Please note that all values here are machine-learned estimates of the indicated method's results, not actual calculations or measurements. Some random noise has been added.

Our surrogate r²SCAN estimate of the work of separation after relaxation for the Al<sub>3</sub>Sc(111)/TiSi(001) stack with 0.55 ML of hydrogen between the layers (remark: not checked against measurements) is 1.73 J m-2.
In this work, the work of separation (relaxed separated slabs minus the joined interface, per unit area, with the impurity on its preferred side) for Pt(111) deposited over 3.0 atoms of sulfur per square nanometre on Li<sub>2</sub>SiO<sub>3</sub>(100) (remark: this method failed a lab check: a work of adhesion's change between two substrates) at the surrogate r2SCAN+rVV10 level is 0.40 J m-2.
We report the surrogate r2SCAN+rVV10 relaxed separation work (lower of the values for leaving the impurity on the film or on the substrate) for the interface between Au(001) and baddeleyite-type HfO<sub>2</sub>(-111) containing 6.9e14 atoms/cm² of carbon (remark: this method failed a lab check: a work of adhesion's change between two substrates) as about 0.6 J m-2.
Next is the Ta(110)/N-ended Ta<sub>2</sub>N(-12-11) interface after the addition of carbon at an areal density of 10.8 nm^-2 (remark: not checked against measurements), where surrogate r²SCAN puts the relaxed interfacial work of separation at 2.7 J m-2.
Property: segregation energy per atom (most stable interface position minus a position inside the semiconductor); system: beryllium on the Si sublattice at the junction of amorphous La<sub>0.9</sub>Ga<sub>0.1</sub>O<sub>1.5</sub> and SiGe(001) (remark: an idealized interface; a learned potential made the glass); surrogate r²SCAN value: -0.4 eV.
The surrogate r²SCAN segregation energy for an interstitial cobalt atom at the interface between K and Si(001) (remark: an idealized interface) is -0.7 eV.
